Estimates, from a fitted model

compound | ML-estimated temperature of fusion [K]
Mn$_2$ZrO$_4$: 1900
Mn$_3$Sb$_2$: 1200
Ce2Ni17: 1500
VYbCd$_2$O$_6$: 1700
Ga$_{13}$Na$_3$ (Cmcm): 650
CoVO$_4$: 1500
Co$_8$In$_9$Sm$_{26}$: 1000
Y$_3$AsSe$_3$: 2100